A: Sr3Mg2MnFe6As8 has an ML-estimated thermal conductivity k of 1.5 W m⁻¹ K⁻¹.
A: Rb2C2O3 has an ML-estimated thermal conductivity k of 1.8 W m⁻¹ K⁻¹.